Surrogate-model predictions

According to ML-estimated r2SCAN+rVV10, Si3N4 (10-10) (P63/m)/PbTiO3 (100) (Pm-3m) has a work of separation of 2.4 J/m².

According to ML-estimated r2SCAN+rVV10, Fm-3m Rh(111) on P63/mmc Sr(10-10) has a work of separation of 2.8 J/m².

At the ML-estimated r2SCAN+rVV10 level, TiSe (10-10) (P63/mmc)/NbGa3 (112) (I4/mmm) shows a work of separation of 1.5 J/m².

At the ML-estimated r2SCAN+rVV10 level, TiSi (110) (Pnma)/CuGaS2 (110) (I-42d) (remark: this method failed a lab check: work of separation) shows a work of separation of 1.6 J/m².

At the ML-estimated r2SCAN+rVV10 level, CaH2 (100) (Pnma)/Ag3PS4 (100) (Pmn21) shows a work of separation of 1 J/m².

According to ML-estimated r2SCAN+rVV10, CrB (111) (Cmcm)/GeTe (100) (Fm-3m) (remark: this method failed a lab check: work of separation) has a work of separation of 1.7 J/m².

At the ML-estimated r2SCAN+rVV10 level, SrNb4O6 (001) (P4/mmm)/Y5Ge3 (10-10) (P63/mcm) shows a work of separation of 2.2 J/m².

At the ML-estimated r2SCAN+rVV10 level, Ir (100) (Fm-3m)/ZrH2 (101) (I4/mmm) shows a work of separation of 4.4 J/m².